However they are worded, all statements below give machine-learned estimates of the named method's results, not calculations or measurements. Some random noise has been added.

Result for the 1NN complex of a single Na adatom with the S_Se substitutional defect in 1L MoSe$_2$, ML-estimated HSE06 level, neutral binding energy (referenced to the two isolated neutral defects, positive if pairing is favoured): 0.9 eV.
For the iron-chlorine pair (Fe_{Si}–Cl_{i}) in 4H-SiC, the ML-estimated HSE06 complex binding energy for neutral defects (positive means attraction) is about 3.0 eV.
If ML-estimated HSE06 is used for a nearest-neighbor Sr_B–F_i pair in hexagonal boron nitride, the resulting association energy (positive = bound) for neutral pair from neutral constituents is about 1.7 eV.
If you need the binding energy (positive if they attract) (between neutral defects) for Sb on Si's site next to interstitial Au in beta-Si3N4 (P63/m), ML-estimated HSE06 gives about 3.1 eV.
The ML-estimated HSE06 value of the pair binding energy (neutral pair from neutral constituents, isolated defects minus complex) for a B_i-F_i pair in rhombohedral AlLaO3 (R-3c, #167) is about 5.8 eV.
Evaluating the E_b (neutral defects, energy cost of separating the pair) for interstitial Pd adjacent to interstitial Ta (Pd_i–Ta_i) in alpha-alumina with ML-estimated HSE06 gives about 2.6 eV.
For As on the P site next to Ni on the In site in zinc-blende InP (F-43m), ML-estimated HSE06 gives the complex binding energy (neutral pair from neutral constituents, energy cost of separating the pair) as about 0.1 eV.
ML-estimated HSE06 predicts the binding energy (positive if they attract) (between neutral defects) for the scandium interstitial paired with yttrium replacing copper (Sc_{i}–Y_{Cu}) in cuprite (dicopper oxide) to be 1.83 eV.
The binding energy Eb (neutral defects, positive = bound) that ML-estimated HSE06 assigns to the B_W-Sb_W associate in tungstenite (tungsten(IV) sulfide) (#194) is about 1.40 eV.
The ML-estimated HSE06 E_b (positive means attraction) for neutral defects for Mg on Ca's site next to Te on F's site in CaF2 (Fm-3m) is 1.76 eV.
Within ML-estimated HSE06, the binding energy for neutral defects (energy cost of separating the pair) for the molybdenum-vacancy pair (MoTi–VO) in rutile (titania) comes to 0.9 eV.
